Estimates, from a fitted model

ML-estimated bulk modulus [GPa]
Ba2PReO6 93
Ti0.93V0.07 105
CeSb2H2S8 (P21/c) 21.3
Ba2CoO2Cu2Cr2 72
KTi3S6 36.0
Nb3Rh0.62Au0.38 219
LaCuIr2 145
Ba9Zn4Bi9 32.0
Fe3PtN 198
Ni5Si3 (P63/mmc) 187
Al2CoTe4 34.2
As4INCl4O6 16.1
CuIr2 262
ZrSCl 33.4
Cr2Mo3C0.84N0.16 279
Zr(TeO3)2 33.1
Zn2CoCr3O8 201
Co0.4Ni0.6Sb3 91
Sm0.04Y1.96C3O9 70
Ru4Ge3 203
LaEuO3 (Pnma) 126
Sr2V0.087Fe0.97Te0.783O6 157
GdCoO3 177
Sr0.4K0.6Fe2As2 55